Estimated by a model fitted to DFT

[ML-predicted r2SCAN+rVV10] Fm-3m LaSb(100)/Fd-3m TiW(110) [bcc (110)] interface: work of separation = 2.09 J/m²
[ML-predicted r2SCAN+rVV10] Fm-3m Fe3Si(110)/F-43m GaP(110) interface (remark: this method failed a lab check: work of separation): work of separation = 2.18 J/m²
[ML-predicted r2SCAN+rVV10] P4/nmm LaCuOSe(100)/I4/mmm Dy2O2Te(103) interface: work of separation = 0.96 J/m²
[ML-predicted r2SCAN+rVV10] Fm-3m HgPo(110)/Fm-3m CsF(100) interface (remark: this method failed a lab check: work of separation): work of separation = 0.28 J/m²
[ML-predicted r2SCAN+rVV10] Fm-3m SnF3(100)/Pnnm OsP2(101) interface: work of separation = 0.68 J/m²
[ML-predicted r2SCAN+rVV10] Fd-3m La2Sn2O7(100)/I41/a CaZnF4(001) interface: work of separation = 0.98 J/m²
[ML-predicted r2SCAN+rVV10] Cmcm Pd3S(111) on P63/mmc Ti2GaN(0001): work of separation = 4.71 J/m²
[ML-predicted r2SCAN+rVV10] Pnma Sr2Si(010)/C2/c Y2SiO5(11-1) interface: work of separation = 1.46 J/m²